ML-r2SCAN gives Ba₂BO₃I (space group P3̄m1) (temp. 300 K) an isotopically pure lattice thermal conductivity of 1.70 W/(m K).

ML-HSE06+SOC gives In0.4375Ga0.5625As/Al0.1875Ga0.8125As0.625P0.375 on Al0.5Ga0.5As0.75Sb0.25(001) (remark: this method failed a lab check) an electron barrier from the first layer into the second of 0.57 eV.

ML-r2SCAN predicts that a Mo₃Si/a-SiO₂ gate stack (remark: a learned potential made the glass; this method failed a lab check) has an effective work function of 4.12 eV.

ML-r2SCAN predicts that CaGeSe2 (space group Pm) has a hole mass of 0.36 m_e.

ML-r2SCAN+rVV10 with HSE06 band edges predicts that F_O in C₁₂H₁₂Br₂CdN₂O₂ (space group P1̄) (remark: further charges may be stable) has a transition level above valence band (+1/0) of 1.82 eV.

ML-r2SCAN gives the SnRbSbSe₄ (210) surface (space group I222) a surface energy of 0.17 J/m².

an ML model of the study of a defect (r2SCAN, against HSE06's band edges) gives Kᵢ in aluminium orthoborate (space group R3̄c) (remark: further charges may be stable) a defect's formation energy in mid-gap, under the growth that favours it of 8.67 eV.

ML-r2SCAN+rVV10 gives Mg4CdSSe4 (space group Imm2) a shear modulus of 17.5 GPa.